These calculated values have been blurred a little, so none is exact.

We report the approximate r²SCAN+rVV10 with HSE06 band edges hole barrier for WC (10-10) (P-6m2)/BaO (100) (Fm-3m) (remark: this method failed a lab check: a barrier's change between two metals on one substrate) as about 0.80 eV.
In approximate r²SCAN with HSE06 band edges, the hole barrier associated with LaGa2 on AlN(0001) (remark: this method failed its lab check) is about 3.07 eV.
Property: hole barrier; system: NbO (100) (Pm-3m)/BN (0001) (P63/mmc) (remark: this method failed a lab check: a barrier's change between two metals on one substrate); approximate r²SCAN+rVV10 with HSE06 band edges value: 3.29 eV.
Here the hole barrier for Ag2F (01-11) (P-3m1)/BP (110) (F-43m) (remark: this method failed a lab check: a barrier's change between two metals on one substrate) is given by approximate r²SCAN+rVV10 with HSE06 band edges as 0.8 eV.
Using approximate r²SCAN with HSE06 band edges, we find that the hole barrier for CuZn/AlN (0001) (remark: this method failed its lab check) is 3.6 eV.
Result for GaN with an Y0.6Ca0.4O1.3 overlayer (remark: a learned potential made the glass), approximate r²SCAN with hybrid band edges level, hole barrier: about 0.5 eV.
Going by approximate r²SCAN+rVV10 with HSE06 band edges, the hole barrier for CoGa (110) (Pm-3m)/RuIn3 (101) (P42/mnm) (remark: this method failed a lab check: a barrier's change between two metals on one substrate) should be 0.00 eV.
With approximate r²SCAN+rVV10 with HSE06 band edges, the hole barrier for PtCoO2 (11-20) (R-3m)/ZrSiO4 (110) (I41/amd) (remark: this method failed a lab check: a barrier's change between two metals on one substrate) is about 4.4 eV.
For a system consisting of NbIr (101) (P4/mmm)/GeO2 (110) (P42/mnm) (remark: this method failed a lab check: a barrier's change between two metals on one substrate), the approximate r²SCAN+rVV10 with HSE06 band edges hole barrier is 3.43 eV.
This section concerns Ti3Pt5/AlN (000-1) (remark: this method failed its lab check), whose hole barrier in approximate r²SCAN with HSE06 band edges is about 3.22 eV.
